These notes report only estimates from a machine-learned model of what the named methods would give, not calculations or measurements. Some random noise has been added.

Within ML-r2SCAN, the bulk-to-interface transfer energy (dopant energy at the best interface site minus that in the semiconductor) for interstitial Ru where amorphous Dy0.9Si0.1O1.55 meets SiGe(001) (remark: an idealized interface; a learned potential made the glass) comes to about -0.3 eV.
The ML-HSE06 prediction for the binding energy (neutral pair relative to its separate neutral parts, positive if bound) of an extra Cu atom between lattice sites and Ru at an interstitial site on neighbouring sites in silicon is 0.6 eV.
Q: What is the ML-r2SCAN energy of segregation (dopant at the optimal interface site minus dopant in the semiconductor) for a single As atom replacing Si at the WGe2 (MoSi2 type)/Si(110) interface (remark: an idealized interface)? A: about -1.0 eV.
Entry for one H atom in an interstitial position directly beside an extra F atom between lattice sites in orthorhombic Si2N2O: ML-HSE06 defect-pair binding energy (all species neutral, positive for attraction) = 4.64 eV.
The ML-HSE06 result for the association energy (energy released on pairing, with all species neutral) of the 1NN complex of Ag at a site normally held by Ge with substitutional Si on the Ge site in Ge is about 0.2 eV.
System: the 1NN complex of the S-on-Si substitution with Ga on the Ge sublattice in SiGe, ordered as zinc blende (the real alloy is random); functional: ML-HSE06; binding energy (separated minus paired, all defects neutral): 2.09 eV.
The table lists the ML-HSE06 binding energy (separated minus paired, all defects neutral) for the P_F substitutional defect and La occupying one Ca site on neighbouring sites in CaF2 as 4.04 eV.
For a system consisting of an extra C atom between lattice sites at the junction of amorphous Y2O3 and Si(001) (remark: an idealized interface; a learned potential made the glass), the ML-r2SCAN dopant segregation energy (positive if the dopant prefers the semiconductor interior to every interface site) is -1.43 eV.
